Neural-network predictions for materials that may not exist (not first-principles results):

[ML-r2SCAN+rVV10 with HSE06 band edges] tetragonal Ag2BaGeS4(110) on hexagonal WS2(0001): valence offset (film less substrate) = 0.8 eV
[an ML model of the study of a defect (r2SCAN, against HSE06's band edges)] alpha-CaF2, Li in an interstitial position (remark: further charges may be stable): defect's formation energy in mid-gap, under the growth that favours it = -1.6 eV
[ML-DFT (r2SCAN)] orthorhombic Pd-Ni compound Pd9Ni2 (Pnma), (011) face: work function = 4.8 eV
[ML-r2SCAN+rVV10 with HSE06 band edges] Co(0001) bonded to scheelite-structured CaWO4(001): electron barrier = 1.4 eV
[ML-r2SCAN+rVV10 with HSE06 band edges] trigonal CaMg2N2(0001) on hexagonal WSe2(0001): valence offset (film less substrate) = 0.7 eV
[ML-hybrid DFT (HSE06)] trigonal Fr2LiScI6 (francium lithium scandium iodide) (P-3m1): electronic permittivity = 3.7
[ML-r2SCAN with HSE06 band edges] norsethite BaMg(CO3)2 (R-3c), Dy-for-Ba substitution, in the growth that favours it most (remark: further charges may be stable): formation energy with Fermi level in mid gap = 1.8 eV
[ML-r2SCAN+D3] amorphous Ge18Sb13Se69 (at.%) (remark: a learned potential made the glass): formation energy = -0.2 eV/atom